Machine-learning estimates, not calculations

With ML-r2SCAN+rVV10, we obtain for ZrB2 (10-11) [P6/mmm] on a V3B4 (001) [Immm] substrate an interface separation energy of 4.39 J/m^2.

With ML-r2SCAN+rVV10, we obtain for Cmc21 Cs2Se3(010) on R-3m NaInSe2(10-14) an interface separation energy of 0.31 J/m^2.

With ML-r2SCAN+rVV10, we obtain for the interface between In (101) and β-silicon nitride-type Si3N4 (0001) (remark: this method failed its lab check) a work of interfacial separation per unit area of 0.93 J/m^2.

Calculations on Dy2O2Te (102) [I4/mmm] on an Ag2BaSnSe4 (001) [I222] substrate with ML-r2SCAN+rVV10 yield an interface separation energy of 0.54 J/m^2.

Calculations on IrGe4 (10-11) [P3_121] on a Pd3Sn (110) [Pm-3m] substrate with ML-r2SCAN+rVV10 yield an interface separation energy of 2.8 J/m^2.

With ML-r2SCAN+rVV10, we obtain for TaN (11-20) [P-62m] on a BaGeO3 (001) [P2_12_12_1] substrate (remark: this method failed a lab check: work of separation) an interface separation energy of 0.92 J/m^2.

With ML-r2SCAN+rVV10, we obtain for Ti8C5 (01-12) [R-3m] on a CaGa2As2 (11-20) [R-3m] substrate (remark: this method failed a lab check: work of separation) an interface separation energy of 2.23 J/m^2.

With ML-r2SCAN+rVV10, we obtain for Rh (100) [Fm-3m] on a ZnSnP2 (100) [I-42d] substrate (remark: this method failed a lab check: work of separation) an interface separation energy of 3.34 J/m^2.

Calculations on DyH2 (111) [Fm-3m] on a ZrGe2 (001) [Cmcm] substrate with ML-r2SCAN+rVV10 yield an interface separation energy of 1.7 J/m^2.

Calculations on Pnma Ir2Si(010) on P63/mmc Mg(0001) with ML-r2SCAN+rVV10 yield an interface separation energy of 3.3 J/m^2.

Calculations on TmIn3 (110) [Pm-3m] on an Ir3Si (101) [I4/mcm] substrate with ML-r2SCAN+rVV10 yield an interface separation energy of 3.33 J/m^2.

With ML-r2SCAN+rVV10, we obtain for Pm-3n Mo3Ga(100) on I41md TaAs(001) an interface separation energy of 5.58 J/m^2.

With ML-r2SCAN+rVV10, we obtain for CoPt (100) [P4/mmm] on a SrCN2 (11-20) [R-3m] substrate (remark: this method failed a lab check: work of separation) an interface separation energy of 1.02 J/m^2.

With ML-r2SCAN+rVV10, we obtain for Cu3Au(111) on Mo2N(001) (anti-anatase structure) (remark: this method has passed no lab check, and failed one on pairs that react) a work of interfacial separation per unit area of 2.94 J/m^2.

Calculations on ThN (111) [Fm-3m] on a HgI2 (001) [P4_2/nmc] substrate with ML-r2SCAN+rVV10 (remark: this method failed a lab check: work of separation) yield an interface separation energy of 2.21 J/m^2.

With ML-r2SCAN+rVV10, we obtain for Ca (100) [Fm-3m] on a ThRh3 (110) [Pm-3m] substrate an interface separation energy of 3.09 J/m^2.

Calculations on TiSb2 (110) [I4/mcm] on a SrCu2O2 (100) [I4_1/amd] substrate with ML-r2SCAN+rVV10 (remark: this method failed a lab check: work of separation) yield an interface separation energy of 1.1 J/m^2.

Calculations on P63/mmc Hf(0001) on Fm-3m ThGe(100) with ML-r2SCAN+rVV10 yield an interface separation energy of 2.81 J/m^2.

With ML-r2SCAN+rVV10, we obtain for Ta2C (0001) [P-3m1] on a LaRh2 (111) [Fd-3m] substrate an interface separation energy of 3.5 J/m^2.

Calculations on the interface between K (110) and 4H-type SiC (10−10) with ML-r2SCAN+rVV10 (remark: this method failed its lab check) yield a work of interfacial separation per unit area of 1.22 J/m^2.

Calculations on Ca4Sb2O (001) [I4/mmm] on a RuGe (110) [P2_13] substrate with ML-r2SCAN+rVV10 yield an interface separation energy of 1.23 J/m^2.

Calculations on Pd3Te2 (110) [Cmcm] on a Sr4P2O (110) [I4/mmm] substrate with ML-r2SCAN+rVV10 (remark: this method failed a lab check: work of separation) yield an interface separation energy of 0.99 J/m^2.

With ML-r2SCAN+rVV10, we obtain for Fm-3m TbAs(100) on P21/c Ag2SiS3(001) (remark: this method failed a lab check: work of separation) an interface separation energy of 0.72 J/m^2.

Calculations on V(110) on Mo2N(101) (anti-anatase structure) with ML-r2SCAN+rVV10 (remark: this method has passed no lab check, and failed one on pairs that react) yield a work of interfacial separation per unit area of 5.71 J/m^2.

Calculations on Rh(001) on WSi2(101) (molybdenum disilicide structure) with ML-r2SCAN+rVV10 (remark: this method has passed no lab check, and failed one on pairs that react) yield a work of interfacial separation per unit area of 5.03 J/m^2.

With ML-r2SCAN+rVV10, we obtain for LaZn5 (0001) [P6/mmm] on a PdSb2 (111) [Pa-3] substrate an interface separation energy of 2.4 J/m^2.

With ML-r2SCAN+rVV10, we obtain for Pm-3m Ni3Si(110) on I-43d Bi4Si3O12(110) (remark: this method failed a lab check: work of separation) an interface separation energy of 1.49 J/m^2.

With ML-r2SCAN+rVV10, we obtain for MoP (0001) [P-6m2] on a TaB (010) [Cmcm] substrate an interface separation energy of 6.13 J/m^2.

With ML-r2SCAN+rVV10, we obtain for YAg (110) [Pm-3m] on a TmTl (111) [Pm-3m] substrate an interface separation energy of 1.94 J/m^2.

Calculations on NbB (111) [Cmcm] on a Nb5Te4 (110) [I4/m] substrate with ML-r2SCAN+rVV10 yield an interface separation energy of 2.1 J/m^2.

Calculations on YMg (110) [Pm-3m] on an Y2MoO6 (110) [C2/c] substrate with ML-r2SCAN+rVV10 (remark: this method failed a lab check: work of separation) yield an interface separation energy of 2.58 J/m^2.

Calculations on Cu (111) [Fm-3m] on a PaN (111) [Fm-3m] substrate with ML-r2SCAN+rVV10 yield an interface separation energy of 3.48 J/m^2.